Estimated by a model fitted to DFT

Formula; Space group; Case; Theory; Result
monoclinic HfO2; -; nearest-neighbour pair of one Na atom in an interstitial position and the Sr_Hf substitutional defect; surrogate HSE06; binding energy of the pair in charge state +2 0.09 eV
4H-SiC; -; first-neighbour pair formed by the F_i defect and Pd on the C sublattice; surrogate HSE06; complex binding energy, Pd_C(+2) + F_i(+1) → Pd_C–F_i(+3) 0.87 eV
InGaZnO4; P2/m; nearest-neighbor pair of P substituting for Zn and substitutional Be on the Ga sublattice, an ordered alloy; estimated HSE06; binding energy for Be_Ga(-1) + P_Zn(+3) → Be_Ga–P_Zn(+2) 1.25 eV
wurtzite GaN; P63mc; Se in place of one N atom beside Be substituting for Ga; ML-predicted HSE06; pair binding energy at total charge 0 1.24 eV